GaSb(110) (F-43m)/HfO2(210) (Pca21) heterointerface
functional: ML-r2SCAN+rVV10 with HSE06 band edges
valence band discontinuity ΔE_v (positive if higher in GaSb): 3.84 eV

VCr3Te4Pd4 in P-6m2, #187
functional: ML-r2SCAN+rVV10
ΔH_f: -0.31 eV atom⁻¹